Ge2TeSe (space group P21/m), (10-1) surface, from the bulk band edges
functional: ML-HSE06
ionization energy: 4.59 eV

FeW$_7$Se$_{16}$ (space group P-6m2), neutral selenium-site vacancy, Se-rich conditions
functional: ML-r²SCAN+rVV10
E$_{form}$: 2.60 eV

TaAsS (space group Immm)
functional: ML-r²SCAN+rVV10
bulk elastic modulus: 136 GPa

Zn(0001) on BaO(110) (rock salt structure)
functional: ML-r²SCAN+rVV10 with HSE06 band edges
electron barrier height: 0.63 eV

SrAg2S2 (space group I41/amd), (001) surface
functional: ML-r²SCAN
ionization energy: 5.06 eV

non-crystalline Si$_{12}$Sb$_{24}$S$_{64}$
functional: ML-r²SCAN+D3
remark: a learned potential made the glass
estimated band gap E$_g$ excluding band-tail states: 2.14 eV

SrSn3Pd (space group P21/m)
functional: ML-r²SCAN
bare plasma frequency ω$_{pl}$: 4.08 eV

Sn2S3 (space group R-3m), (0001) surface
functional: ML-r²SCAN+rVV10
work function Φ: 5.32 eV

LaLuO3/PbZr0.75Sn0.25O3 on BaSn0.5Ti0.5O3(001)
functional: an ML model of a dielectric-dependent hybrid + spin-orbit coupling
remark: this method failed a lab check
valence-band offset (first layer minus the second layer): -0.16 eV

CdAlBiTe (space group Pca21)
functional: ML-r²SCAN
average lattice thermal conductivity κ$_L$ at 300 K without isotope scattering (Boltzmann transport equation, r2SCAN): 3.22 W/(m K)

IrGeO5 (space group C2/c), neutral Ge vacancy, Ge-rich
functional: ML-r²SCAN+U
E$_{form}$: 7.50 eV

In$_{0.1875}$Al$_{0.8125}$As$_{0.6875}$P$_{0.3125}$/HgS heterojunction on a (110) In$_{0.125}$Ga$_{0.875}$As substrate
functional: ML-HSE06 + spin-orbit coupling
remark: this method failed a lab check
valence-band offset (first layer minus the second layer): 0.02 eV